Estimates from a network trained on simulations (not first-principles results):

Mn$_{2}$RhSbO$_{6}$ (P2$_{1}$/c) was studied in ML-r²SCAN+U and HSE06, where its wavenumber of the highest-lying longitudinal polar phonon equals 729 cm^-1.

Within ML-r²SCAN+U and HSE06, BaNiCr$_{2}$O$_{8}$ (R$\bar{3}$) is found to have a wavenumber of the highest-lying longitudinal polar phonon of 1000 cm^-1.

Within ML-r²SCAN+U and PBEsol+U, Ca$_{3}$Ti$_{2}$O$_{7}$ (Pnna) is found to have a wavenumber of the highest-lying longitudinal polar phonon of 791 cm^-1.

Within ML-r²SCAN and r²SCAN+rVV10, Ba$_{2}$As$_{7}$Br (P2$_{1}$/m) is found to have a wavenumber of the highest-lying longitudinal polar phonon of 270 cm^-1.